Estimates, from a fitted model

# ML-estimated thermal conductivity [W/(m K)]; ML-estimated formation enthalpy [eV atom⁻¹]; ML-estimated volume per atom [Å³/atom]; ML-estimated volume modulus [GPa]
LiCdBi | 2.51 -0.31 25.6 39.4
MnAlInSe₄ | 1.81 -0.9 26.4 38.0
Eu₂Si₂O₇ | 4.99 -3.4 12.97 129
ZrMn₂O₄ | 3.28 -2.8 12.04 146
Ag₂Mn₀.₀₂Hg₀.₉₈GeTe₄ | 0.65 -0.11 30.8 42.0
Mo₅P₀.₈B₂.₂ | 24.6 -0.41 12.13 285
DySBr | 2.11 -2.3 28.7 26.6
Sc₀.₉₆Yb₀.₀₄BO₃ | 17.9 -3.4 10.18 169